Predictions of a model fitted to DFT for possibly hypothetical materials:

Formula	Space group	System	Theory	Remark	Result
KTmSe₂(10-11) surface	R-3m	from the bulk band edges	ML-r2SCAN meta-GGA	4f levels left out	ionization potential 4.6 eV
LiMg₃BTe₅	C222	-	ML-r2SCAN meta-GGA	-	enthalpy of formation -0.7 eV/atom
Dy2S3	R-3c	-	ML-r²SCAN+rVV10	-	compression modulus 78 GPa
YBS3O12	C2/c	P on O's site, in the growth that favours it most	ML-r²SCAN with HSE06 band edges	further charges may be stable	defect formation energy E^f for a mid-gap Fermi level 5.9 eV
HfZn2 on AlGaN2(0001)	-	-	ML-r2SCAN meta-GGA	-	interfacial energy -0.5 J/m²
Zn₂CoO₃	Imm2	V_O, in the growth that favours it most	ML-r²SCAN with HSE06 band edges	further charges may be stable	defect formation energy E^f for a mid-gap Fermi level 1.1 eV
CuCdAlTe₃(0 1 0) surface	Cm	-	ML-r2SCAN meta-GGA	-	ionization potential 5.0 eV
Zr₄PtB₆(10-10) surface	P-6m2	-	ML-RPBE	-	RPBE-calculated hydrogen adsorption energy ΔE_H* -1.0 eV
amorphous Bi62Te38 oxide	-	-	ML-r2SCAN meta-GGA	a learned potential made the glass	static relative permittivity 27
HfN (100)/ML MoTe₂	-	-	ML-r²SCAN+rVV10 with HSE06 band edges	this method failed a lab check	ΦBn 0.5 eV
amorphous 35.1Al₂O₃·35.1TiO₂·29.7HfO₂	-	-	ML-r²SCAN with HSE06's shift	a learned potential made the glass; this method failed a lab check	predicted Tauc band gap 4.3 eV
Er₂B₄C	Immm	-	ML-r²SCAN, quasi-harmonic to first order	-	direction-averaged linear expansion coefficient αL(300 K) computed with the r2SCAN functional 6 ppm/K
ZnO (0001)/V₂AlC interface	-	-	ML-r²SCAN with HSE06 band edges	this method failed a lab check	ΦBn -0.6 eV
Sr11Ca3	Immm	(010) surface	ML-r2SCAN meta-GGA	-	surface energy 0.4 J/m²
Ag2ScInTe4	I-4	Ag on In's site	ML-DD-RSH-CAM	further charges may be stable	charge-state transition level (0/+) referenced to the VBM 0.1 eV
Mn4FeGe3	P-31m	-	ML-DFT (PBEsol)	-	resistivity ρ at 300 K 49 micro-ohm cm